Estimated by a model fitted to DFT

{"formula": "monoclinic ZrO2", "sg": "P21/c", "case": "vacancy of O next to a vacancy of Zr", "xc": "estimated HSE06", "energy released by the reaction v_O(+2) + v_Zr(-1) → v_O–v_Zr(+1) [eV]": 1.83}
{"formula": "4H-SiC", "case": "one Be atom in an interstitial position directly beside interstitial H", "xc": "surrogate HSE06", "remark": "shallow levels aren't counted", "transition level above valence band (+3/+1) [eV]": 0.3}